Machine-learning estimates, not calculations

LaCu2(10-11)/LaH2(110) stack; ML-estimated r²SCAN+rVV10; work of interfacial separation 1.4 J/m^2
Sc2C(0001)/In(001) stack; ML-estimated r²SCAN+rVV10; work of interfacial separation 2.3 J/m^2
AlInN2(100) [wurtzite (11-20)]/FeAs2(010) stack; ML-estimated r²SCAN+rVV10; work of interfacial separation 1.6 J/m^2
Zr5Ge3(10-10)/Ag(100) stack; ML-estimated r²SCAN+rVV10; work of interfacial separation 2.6 J/m^2
CaTi2O4(021)/MoB(001) stack; ML-estimated r²SCAN+rVV10; work of interfacial separation 3.4 J/m^2
MgAu(110)/PtO2(110) stack; ML-estimated r²SCAN+rVV10 (remark: this method failed a lab check: work of separation); work of interfacial separation 3.2 J/m^2
TmAu(110)/SiO2(110) (I-42d) stack; ML-estimated r²SCAN+rVV10 (remark: this method failed a lab check: work of separation); work of interfacial separation 2.4 J/m^2
Pt2Te3(0001)/rhombohedral CuAlO2(01-12) stack; ML-estimated r²SCAN+rVV10 (remark: this method failed a lab check: work of separation); work of interfacial separation 0.4 J/m^2
Im-3m W(110) on R-3m NaInS2(10-14); ML-estimated r²SCAN+rVV10 (remark: this method failed a lab check: work of separation); work of interfacial separation 1.8 J/m^2
RbF(100)/cubic CdS(100) stack; ML-estimated r²SCAN+rVV10; work of interfacial separation 0.5 J/m^2
HoTl(111)/MnGa(001) stack; ML-estimated r²SCAN+rVV10; work of interfacial separation 2.7 J/m^2
I41/amd Sn(100) on Pnnm FeSe2(001); ML-estimated r²SCAN+rVV10 (remark: this method failed a lab check: work of separation); work of interfacial separation 1.1 J/m^2
Pm-3n Nb3Au(100) on P-6m2 WC(10-10); ML-estimated r²SCAN+rVV10; work of interfacial separation 4.4 J/m^2
Ca4As2O(001)/HfSiO4(110) stack; ML-estimated r²SCAN+rVV10; work of interfacial separation 0.6 J/m^2
YAg(111)/Nb(100) stack; ML-estimated r²SCAN+rVV10; work of interfacial separation 2.7 J/m^2
Ba3SnO(100)/CaO2(001) stack; ML-estimated r²SCAN+rVV10 (remark: this method failed a lab check: work of separation); work of interfacial separation 2.6 J/m^2
Pt2Si(101)/SiSe2(110) stack; ML-estimated r²SCAN+rVV10 (remark: this method failed a lab check: work of separation); work of interfacial separation 0.4 J/m^2
CaZrO3(001)/SrHfO3(001) stack; ML-estimated r²SCAN+rVV10; work of interfacial separation 3.1 J/m^2
Pb(100)/cubic HfO2(110) stack; ML-estimated r²SCAN+rVV10 (remark: this method failed a lab check: work of separation); work of interfacial separation 0.6 J/m^2
SrNbO3(101)/CsF(100) stack; ML-estimated r²SCAN+rVV10 (remark: this method failed a lab check: work of separation); work of interfacial separation 1.6 J/m^2
P63/mmc Zr(0001) on Pm-3m CsBr(110); ML-estimated r²SCAN+rVV10 (remark: this method failed a lab check: work of separation); work of interfacial separation 0.6 J/m^2
YGe3(021)/ZrGeTe4(010) stack; ML-estimated r²SCAN+rVV10 (remark: this method failed a lab check: work of separation); work of interfacial separation 0.6 J/m^2
CuAl2(110)/ZrSiSe(001) stack; ML-estimated r²SCAN+rVV10; work of interfacial separation 0.6 J/m^2
Cmcm CaAg(010) on R3m KNO3(11-20); ML-estimated r²SCAN+rVV10 (remark: this method failed a lab check: work of separation); work of interfacial separation 1 J/m^2
LaGa2(10-12)/Cu(111) stack; ML-estimated r²SCAN+rVV10; work of interfacial separation 2.2 J/m^2
BiCuS2(001)/GaSb(100) stack; ML-estimated r²SCAN+rVV10; work of interfacial separation 0.5 J/m^2
Ti2InN(10-10)/TiH2(112) stack; ML-estimated r²SCAN+rVV10; work of interfacial separation 1.4 J/m^2
Pm-3m SrHg(111) on P63/mmc Tc(10-11); ML-estimated r²SCAN+rVV10; work of interfacial separation 2.4 J/m^2
Ce(001)/TiO2(001) (brookite structure) stack; ML-estimated r²SCAN+rVV10 (remark: this method failed a lab check: a work of adhesion's change between two substrates); work of separation (WoS) 2.4 J/m^2
F-43m LiAlGe(110) on F-43m ScNiSb(110); ML-estimated r²SCAN+rVV10; work of interfacial separation 2.2 J/m^2
Mg(0001)/4H SiC(0001)B stack; ML-estimated r²SCAN+rVV10 (remark: this method failed a lab check: work of separation); work of interfacial separation 3 J/m^2
I4/mmm Sr2ZnN2(001) on Fm-3m CaS(100); ML-estimated r²SCAN+rVV10; work of interfacial separation 1.5 J/m^2